1. YHf$_{3}$ZrPt (Pmc2$_{1}$): ML-DFT-r2SCAN free-carrier plasma frequency 2.46 eV